According to ML-DFT-r2SCAN, the (010) surface of SrYO (C2/m) has a surface energy per unit area of 0.55 J/m2.

At the ML-DFT-r2SCAN level, the (10-11) surface of Y2TiNi3 (R-3m) shows a surface energy per unit area of 1.50 J/m2.

At the ML-r²SCAN+rVV10 level, the (110) surface of PuSe$_{2}$S (Cmm2) shows a surface energy per unit area of 0.36 J/m2.

According to ML-DFT-r2SCAN, the (0001) surface of Li12Ag36P5Te2 (P-3) has a surface energy per unit area of 0.46 J/m2.

At the ML-DFT-r2SCAN level, the (10$\bar{1}$0) surface of Sr$_{2}$Ni$_{4}$Ge$_{2}$W$_{2}$S$_{13}$ (P3$_{2}$21) shows a surface energy per unit area of 0.50 J/m2.

At the ML-DFT-r2SCAN level, the (201) surface of Ag$_{2}$B$_{2}$O$_{3}$Se (C2) shows a surface energy per unit area of 0.31 J/m2.

At the ML-DFT-r2SCAN level, the (112) surface of Be$_{3}$RuO$_{4}$ (I4/mmm) shows a surface energy per unit area of 1.23 J/m2.

At the ML-r²SCAN+U+rVV10 level, the (021) surface of CuSeO$_{4}$ (cupric selenate) (Pnma) shows a surface energy per unit area of 0.66 J/m2.